Cd₄SeS₃ (Pmn2₁), (120) surface plane by ML-r2SCAN → adsorption energy of S by r2SCAN 0.8 eV